Compound; Symmetry; Method; AU
hexagonal ScFe2C; P6222, No. 180; ML-r2SCAN; 0.46
tetragonal In2NaMnF6; I4/mmm, No. 139; ML-r2SCAN+U; 0.77
monoclinic Y6Sc6Ti3P4Rh2S3; C2/m, No. 12; ML-r2SCAN; 0.274
tetragonal Sr4Hg3Se4S2; I4/mmm, No. 139; ML-r2SCAN+rVV10; 1.02
Mn3Ni4Mo3Pt4; P-62m; ML-r2SCAN; 0.253
orthorhombic Sr6Al20Zn3Ir5Pd2; Amm2, No. 38; ML-r2SCAN; 0.248
orthorhombic Cs7BaPdI6Br6; Pmmm, No. 47; ML-r2SCAN+rVV10; 0.88
rhombohedral SrSc2Co3Sn9Ru; R-3m, No. 166; ML-r2SCAN; 0.32
orthorhombic La4Al3Fe; Pmm2, No. 25; ML-r2SCAN; 1.72
hexagonal Ag3Ga; P-6m2, No. 187; ML-r2SCAN; 0.69
triclinic MgVCu2Ag2Au; P-1, No. 2; ML-r2SCAN; 2.21
rhombohedral Ca9MgGa4Te3Pd; R-3m, No. 166; ML-r2SCAN; 0.58
CaYRh2As4; Amm2; ML-r2SCAN; 0.45
monoclinic CaSnO3; C2/c, No. 15; ML-r2SCAN; 0.258
orthorhombic La2FeVSc4; Amm2, No. 38; ML-r2SCAN; 0.55
tetragonal Zr8Re4O; P-4m2, No. 115; ML-r2SCAN; 0.174
tetragonal V5Zn2Sb; I4/mcm, No. 140; ML-r2SCAN; 0.240
cubic AgNi4Ir; F-43m, No. 216; ML-r2SCAN; 0.100
tetragonal LaAgTi3; I4mm, No. 107; ML-r2SCAN; 1.17
NiAu2In5; I4/mmm; ML-r2SCAN; 0.43
tetragonal Na2InBTe4; I-4, No. 82; ML-r2SCAN; 2.70
monoclinic Ca2Sc3Se6; C2/m, No. 12; ML-r2SCAN; 0.39
K2Mo3Po3O16; C2; ML-r2SCAN; 0.61
Ba2Pt4InGa3; P-4m2; ML-r2SCAN; 4.3